Rough figures, taken from calculations and perturbed at random

compound & case & theory & (+2/+1) level relative to the valence band maximum [eV] \\
\hline
corundum (alumina) & $\mathrm{N_{O}}$-$\mathrm{Si_{Al}}$ pair & approximate DFT-HSE06 & 0.72 \\